# A fitted model's guesses for known or invented materials (not calculations)

Compound & Symmetry & System & Method & Ionization potential (IP) [eV] \\
\hline
CdMgS4Zn2(102) slab & I-42m, No. 121 & from the bulk band edges & ML-HSE06 & 6.86 \\